Rough figures, taken from calculations and perturbed at random.

Method: approximate DFT (r2SCAN); property: segregation energy at the deepest site; structure: In in Mo at 750 K; value: about -1.36 eV.
[approximate DFT (r2SCAN)] The upper bound on the migration barrier (in all three dimensions) for interstitial molybdenum diffusion in ordered zinc-blende In0.5Ga0.5As (q = +2, unpaired electrons: 2) (remark: The search reached its limit of time before it had tried every likely hop, so a lower path is likelier than usual; If the spin changes on the way, to 4 unpaired electrons, the barrier in r2SCAN could be as low as 0.62 eV; If the spin changes on the way, to 4 unpaired electrons, the barrier in HSE06 could be as low as 0.62 eV) is about 0.94 eV.
The approximate r²SCAN+rVV10 with HSE06 band edges number for the electron barrier from the lower sheet into the upper of HfSSe on MoS2 is about -0.70 eV.
Approximate DFT (r2SCAN) | As migration by the vacancy mechanism in GaN (P63mc, wurtzite, on N's site, paired with a vacancy of N, charge +1) | top of the highest hop in which the guest moves | 3.56 eV
Approximate hybrid DFT (HSE06) puts the binding energy (positive if they attract) (between neutral defects) for a magnesium substitutional on aluminum next to a gallium substitutional on aluminum (Mg_Al–Ga_Al) in theta-aluminum(III) oxide at -0.04 eV.
[approximate r²SCAN (VASP, relaxed)] The segregation energy from the bulk for boron in place of germanium at site 9, coordinated to 7 Ti and 1 Si, inside the amorphous Ti0.33(Si,Ge)0.67 layer contacting the Si0.5Ge0.5 substrate (sample 2) is about 0.0 eV.
Here the electron barrier from the lower sheet into the upper for a vertical MgPSe3/SiH heterostructure of monolayers is given by approximate r²SCAN+rVV10 with HSE06 band edges as about -0.70 eV.
If approximate hybrid DFT (HSE06) is used for N on P's site next to N on P's site in zinc-blende GaP (F-43m), the resulting transition level above valence band (0/-1) is about 2.5 eV.
Applied to substitutional Be on Ge or Si sites at the Si0.75Ge0.25/Si(110) interface (2D concentration of 0.6×10¹⁴ atoms per cm²) (remark: the alloy is an ordered stand-in), approximate DFT (r2SCAN) gives the segregation energy (from the interior of Si) as -0.25 eV.
The entry for the heterojunction formed by Si0.5Ge0.5 on (111)-oriented Si (remark: the alloy is an ordered stand-in) records the approximate DFT (r2SCAN) valence band offset (Si0.5Ge0.5 less Si) as about 0.5 eV.
Checked the approximate hybrid DFT (HSE06) binding energy (positive if they attract) (between neutral defects) for Hf on Zr's site next to Ta on Zr's site in monoclinic ZrO2 (P21/c) and got -0.46 eV.
Evaluating the shift of the electron barrier for sample 11 of the contact of amorphous Ti0.50Si0.50 on silicon with Si replaced by B at plane 3, site 1 (4 Si neighbours) with approximate HSE06 + SOC gives about 0.4 eV.
Approximate DFT (r2SCAN) segregation energy at the deepest site for a solid solution of copper in titanium at a temperature of 450 K: about -0.24 eV.
For reference, the approximate DFT (r2SCAN) solute-vacancy binding energy (positive if they attract) for vacancy-assisted diffusion of substitutional titanium on copper sites in copper is about 0.1 eV.
According to approximate hybrid DFT (HSE06), the transition level below conduction band (+2/0) for F on O's site next to F on O's site in rutile TiO2 (P42/mnm) (remark: sensitive to the host's soft mode) equals 0.10 eV.
The approximate hybrid DFT (HSE06) prediction for the metastable transition level above valence band (-1/-2) of a strontium vacancy defect next to a strontium vacancy defect (Vac_Sr–Vac_Sr) in tetragonal strontium titanium trioxide (#140) (remark: sensitive to the host's soft mode; the perfect host can distort, which the reference lacks; the host may rearrange around v_Sr–v_Sr(-1)) is 1.14 eV.
What does approximate DFT (r2SCAN) give for the migration barrier (along [0 1 0]) of vacancy-assisted diffusion of substitutional tungsten on nickel sites in orthorhombic nickel monosilicide? 1.86 eV.
